Surrogate-model predictions

According to surrogate HSE06, substitutional Sb on the C site with a single Co interstitial as its nearest neighbour in diamond has a binding energy evaluated at mid-gap of -1.21 eV.
According to estimated HSE06, As_O with a neighbouring V_O in charge state +1 in Al2O3 in C2/m (θ-phase) has a hopping barrier for long-range diffusion of 2.85 eV.
According to surrogate HSE06, the Ba_Si-O_N pair in β-Si3N4 in P63/m has a binding energy (positive if they attract) (Ba_Si(+1) + O_N(+1) → Ba_Si–O_N(+2)) of 1.3 eV.
According to ML-HSE06, the Pd-on-Si substitution with one B atom in place of a host C atom as its nearest neighbour in 4H-SiC in P63mc (remark: shallow levels aren't counted) has a ε(0/-1) above the valence band maximum of 1.26 eV.
At the estimated HSE06 level, a F_O substitution paired with potassium on the gallium site in β-Ga2O3 shows a binding energy (positive if they attract) (F_O(+1) + K_Ga(+1) → F_O–K_Ga(+2)) of 0.65 eV.
At the ML-HSE06 level, interstitial F next to interstitial Zn in zinc-blende ZnSe shows a defect-pair binding energy for F_i(-1) + Zn_i(0) → F_i–Zn_i(-1) of 0.33 eV.
According to ML-predicted HSE06, Y on the Zn site next to a Zr atom occupying a Zn site in crystalline InGaZnO4, with Ga and Zn ordered in rows has a binding energy (Fermi level at the conduction band's bottom) of -0.45 eV.
According to ML-predicted HSE06, the Pt_Ge substitutional defect and Be at an interstitial site on neighbouring sites in diamond-cubic Ge has an association energy for Pt_Ge(-1) + Be_i(0) → Pt_Ge–Be_i(-1) of 1.23 eV.
At the ML-predicted HSE06 level, the N_O-Mn_i pair in HfO2 in Pca21 (remark: shallow levels aren't counted) shows a transition level above valence band (-2/-3) of 5.78 eV.
At the ML-estimated r2SCAN level, interstitial Fe atoms in charge state +2 in Si in Fd-3m (diamond-cubic) shows an energy barrier for diffusion (excluding formation) of 0.71 eV.
According to ML-HSE06, a vacant In site paired with a Na interstitial in zinc-blende InP has a binding energy (positive if they attract) (between neutral defects) of 1.45 eV.
At the ML-predicted HSE06 level, the P-on-Sn substitution with a vacant O site as its nearest neighbour in α-SnO shows a binding energy (positive if they attract) (Fermi level at the valence band's top) of 0.25 eV.
According to estimated HSE06, the nearest-neighbour configuration of a single Fe atom replacing Hf and C substituting for Hf in HfSiO4 in I41/amd has an association energy for C_Hf(0) + Fe_Hf(+1) → C_Hf–Fe_Hf(+1) of 0.62 eV.
According to ML-estimated HSE06, Mo on the In sublattice with a single Ti atom replacing In as its nearest neighbour in bixbyite In2O3 in Ia-3 has a charge-neutral pair binding energy of -0.29 eV.
According to surrogate r2SCAN, mobile interstitial H in the -1 charge state in MoS2 in P63/mmc (bulk 2H) has a rate-limiting migration barrier of 0.65 eV.
According to estimated HSE06, one Te atom in place of a host O atom next to Zn substituting for Ti in rutile (TiO2) (remark: shallow levels aren't counted) has a transition level above valence band (+6/+4) of 0.55 eV.
According to ML-HSE06, substitutional P on the Sr sublattice paired with Si on the Ti site in antiferrodistortive SrTiO3 (remark: shallow levels aren't counted) has a transition level for +3/+1 relative to the VBM of 1.96 eV.
At the surrogate HSE06 level, vacancy-mediated germanium diffusion in CdTe in F-43m (zinc-blende, on Cd's site, paired with a vacancy of Cd, charge -2) shows an energy barrier for diffusion (excluding formation) of 1.71 eV.
At the surrogate HSE06 level, a complex of substitutional chlorine on the nitrogen sublattice and scandium on the gallium site in wurtzite GaN in P63mc (remark: shallow levels aren't counted) shows a +2/0 thermodynamic level (from VBM) of 3.01 eV.
According to ML-predicted HSE06, a complex of interstitial C and a single Cr interstitial at nearest-neighbour separation in α-quartz SiO2 in P3221 has a binding energy associated with C_i(+2) + Cr_i(+2) → C_i–Cr_i(+4) of -2.85 eV.
According to ML-predicted HSE06, a S_O substitution beside molybdenum in place of one zinc atom in wurtzite ZnO (remark: shallow levels aren't counted) has an energy of the +1/0 transition above the valence band top of 2.49 eV.
According to surrogate HSE06, a complex of a single Hf atom replacing Zr and the Fe-on-Zr substitution at nearest-neighbour separation in monoclinic ZrO2 in P21/c has a binding energy (positive if they attract) (Fe_Zr(+1) + Hf_Zr(0) → Fe_Zr–Hf_Zr(+1)) of 0.01 eV.
According to ML-predicted HSE06, a complex of F substituting for O and an extra, interstitial Li atom in hexagonal La2O3 has a binding energy (positive if they attract) (F_O(+1) + Li_i(+1) → F_O–Li_i(+2)) of -0.12 eV.
At the ML-HSE06 level, silver substituting for zirconium next to selenium substituting for oxygen in Hf0.5Zr0.5O2 in hafnia's polar orthorhombic form, with Hf and Zr in alternate (001) planes shows a E_B (neutral) of 3.47 eV.